Estimated by a model fitted to DFT

formula & space group & system & functional & remark & result \\
\hline
monoclinic ordered Hf$_{0.5}$Zr$_{0.5}$O$_{2}$ & #7 & K interstitial adjacent to a F interstitial, modeled as an ordered alloy & surrogate HSE & shallow levels aren't counted & transition level ε(+1/0) measured from the VBM 1.01 eV \\
HfO2 & Pca21 & Br on O's site next to Mg on Hf's site & ML-predicted HSE & shallow levels aren't counted & transition level ε(+3/+1) measured from the VBM 0.84 eV \\
argutite (germanium(IV) oxide) & - & Mn interstitial adjacent to a C atom occupying an O lattice site & ML-HSE & shallow levels aren't counted & transition level ε(+1/0) measured from the VBM 2.71 eV \\
InGaZnO4 & P2/m & Ag on In's site next to Al on Ga's site, an ordered alloy & surrogate HSE & shallow levels aren't counted & transition level ε(+1/0) measured from the VBM 0.35 eV \\
magnesium monoxide & - & In atom occupying a Mg lattice site adjacent to a C atom occupying a Mg lattice site & estimated HSE & shallow levels aren't counted & transition level ε(+3/+1) measured from the VBM 3.8 eV \\
molybdenite (moly disulfide) & #194 & Fe interstitial adjacent to a Nb atom occupying a Mo lattice site & estimated HSE & shallow levels aren't counted & transition level ε(+1/0) measured from the VBM 0.84 eV \\
zinc-blende SiGe & F-43m & C on Si's site next to interstitial Ge, an ordered alloy & ML-predicted HSE & shallow levels aren't counted & transition level ε(+2/0) measured from the VBM 0.43 eV \\
cubic Y2O3 & Ia-3 & Ca on Y's site next to Mo on Y's site & surrogate HSE & shallow levels aren't counted & transition level ε(+2/+1) measured from the VBM 2.07 eV \\